{"formula": "interface between Hf2Ga3 and 3C-SiC (100)", "xc": "ML-r2SCAN with HSE06 band edges", "remark": "this method failed a lab check", "φ_Bn [eV]": 0.47}
{"formula": "interface between Mo3S4 and InGaP2 (001)", "xc": "ML-r2SCAN with HSE06 band edges", "remark": "this method failed a lab check", "φ_Bn [eV]": 0.92}
{"formula": "AuCu3 on CdS(000-1)", "xc": "ML-r2SCAN with HSE06 band edges", "remark": "this method failed a lab check", "φ_Bn [eV]": 0.43}
{"formula": "interface between TiPdGe and AlGaN2 (10-10)", "xc": "ML-r2SCAN with HSE06 band edges", "remark": "this method failed a lab check", "φ_Bn [eV]": 1.53}
{"formula": "RuO2 on InAlAs2(001)", "xc": "ML-r2SCAN with HSE06 band edges", "remark": "this method failed a lab check", "φ_Bn [eV]": 0.87}
{"formula": "interface between AuGa and silicon (100), with segregated Ge", "xc": "ML-r2SCAN with HSE06 band edges", "remark": "this method failed a lab check", "φ_Bn [eV]": 0.62}
{"formula": "interface between ScGa2 and silicon (111), with segregated Te", "xc": "ML-r2SCAN with HSE06 band edges", "remark": "this method failed a lab check", "φ_Bn [eV]": 0.21}
{"formula": "interface between manganese monosilicide and β-Ga2O3 (001)", "xc": "ML-r2SCAN with HSE06 band edges", "remark": "this method failed a lab check", "φ_Bn [eV]": 0.44}
{"formula": "interface between AuIn2 and gallium nitride (000-1)", "xc": "ML-r2SCAN with HSE06 band edges", "remark": "this method failed a lab check", "φ_Bn [eV]": 1.82}
{"formula": "interface between ZrGa2 and CdZnTe2 (110)", "xc": "ML-r2SCAN with HSE06 band edges", "remark": "this method failed a lab check", "φ_Bn [eV]": 0.54}
{"formula": "interface between chromium monoboride and CdZnTe2 (001)", "xc": "ML-r2SCAN with HSE06 band edges", "remark": "this method failed a lab check", "φ_Bn [eV]": 0.78}
{"formula": "interface between Nb3Au and zinc selenide (001)", "xc": "ML-r2SCAN with HSE06 band edges", "remark": "this method failed a lab check", "φ_Bn [eV]": 1.20}
{"formula": "interface between LaPt5 and silicon (100), with segregated Sr", "xc": "ML-r2SCAN with HSE06 band edges", "remark": "this method failed a lab check", "φ_Bn [eV]": 0.54}
{"formula": "interface between ScRh and germanium (110)", "xc": "ML-r2SCAN with HSE06 band edges", "remark": "this method failed a lab check", "φ_Bn [eV]": 0.41}
{"formula": "interface between Sc3Si5 and N-terminated diamond (100)", "xc": "ML-r2SCAN with HSE06 band edges", "remark": "this method failed a lab check", "φ_Bn [eV]": 3.23}
{"formula": "LaB6 on BeTe(110)", "xc": "ML-r2SCAN with HSE06 band edges", "remark": "this method failed a lab check", "φ_Bn [eV]": 1.64}